# Estimates from a network trained on simulations for possibly hypothetical materials

According to an ML model of the study of a defect (r2SCAN, against HSE06's band edges, with one trapped carrier's self-interaction removed), interstitial B in La3InO6 (Cmc21) (remark: further charges may be stable) has a ΔEf of the defect at midgap under optimal growth conditions for its formation of 0.5 eV.
According to ML-r2SCAN meta-GGA, Cu2 La1 Pd1(100) surface (Pnma) has a surface energy γ of 1.2 J/m^2.
At the ML-r2SCAN+rVV10 level, the RuAl(110)/Ti-terminated Ti₅Si₃(101̄1) interface (remark: this method failed a lab check) shows an ideal work of separation of 4.0 J/m^2.
According to ML-GGA-PBEsol, Ge1 Mo2 W1(100) surface (Fm3̄m) has a surface energy γ of 2.6 J/m^2.
According to ML-r2SCAN+rVV10, Be3 Ga6 P20 Sr15 (P2₁2₁2₁) has a mh of 1.1 m_e.
According to ML-r2SCAN+U, the (101) surface of FePO4 (Pnma) has a surface energy γ of 0.7 J/m^2.
At the ML-r2SCAN+rVV10 level, Si–Al–K–O–N glass (19.3 at.% Si, 19.3 at.% Al, 5.3 at.% K, 28.1 at.% O and 28.1 at.% N) (remark: a learned potential made the glass) shows an E of 142 GPa.
At the ML-r2SCAN meta-GGA level, a dilute Hf solute in Re (P63/mmc) shows an enthalpy of dissolution of the solute from its elemental form of 0.3 eV.
According to ML-r2SCAN+rVV10, a neutral vacant Zn site (Va_{Zn}) in Cu2 La1 P1 Te3 Zn1 (Cm) (Zn-rich) has a defect formation energy of 1.5 eV.
According to ML-r2SCAN+rVV10, the Co(0001)/Pd-terminated PdCoO₂(0001) interface (remark: this method failed a lab check) has an ideal work of separation of 4.8 J/m^2.
At the ML-r2SCAN+rVV10 with HSE06 band edges level, the trigonal TiS₂(0001)/rhombohedral CdCl₂(0001) interface shows a VBO (TiS₂ − CdCl₂) of 2.8 eV.
At the ML-r2SCAN meta-GGA level, F12 Ge2 Mg3 S2 Te2 Zn3 (Pcc2) shows an estimated E_gap of 2.1 eV.
At the ML model of the study of a defect (r2SCAN, against HSE06's band edges) level, Co incorporated on the Au sublattice (Co_{Au}) in Ag1 Al1 Au2 O6 (R3̄) (remark: further charges may be stable) shows a ΔEf of the defect at midgap under optimal growth conditions for its formation of 0.8 eV.
According to ML-r2SCAN+rVV10, Ge5S6 (P2/m) has an estimated E_gap of 0.7 eV.
At the ML-r2SCAN+rVV10 level, amorphous Si61Mo31B8 oxynitride with 58% N (remark: a learned potential made the glass) shows an E of 145 GPa.
According to ML-r2SCAN with HSE06 band edges, the interface between TiB and InAs(100) (remark: this method failed a lab check) has an n-type Schottky barrier height of -0.4 eV.
At the ML-r2SCAN+rVV10 level, cubic TlBr(110) with a cubic Ca(100) overlayer, lattice match 2 (remark: this method failed a lab check) shows an ideal work of separation of 1.2 J/m^2.
According to ML-r2SCAN+rVV10, SbTeS glass (atomic ratio Sb:Te:S = 62:13:25) (remark: a learned potential made the glass) has a formation energy E_f of 0.0 eV atom⁻¹.
At the ML-HSE06 hybrid DFT level, S incorporated on the P sublattice (S_{P}) in Be8 Mg1 P6 (P2/c) (remark: further charges may be stable) shows a donor level (1+/0) above Ev of 1.5 eV.
According to ML-r2SCAN meta-GGA, Nb1 Re2 (P6₃/mmc) has a bulk modulus of 316 GPa.
At the ML-r2SCAN+rVV10 level, C2 Ta1 U1 (I4₁/amd) shows an estimated E_gap of 0.0 eV.
According to ML-r2SCAN+rVV10, Ca3 Mg1 Pb8 S12 (Immm) (300 K) has a monoisotopic lattice thermal conductivity of 1.4 W m⁻¹ K⁻¹.
According to ML-HSE06 hybrid DFT, AgBiO2 (Pc) has an optical dielectric constant of 5.4.
At the ML-r2SCAN+U level, MnSnSb2O8 (Cmmm) shows a plasma frequency of 1.1 eV.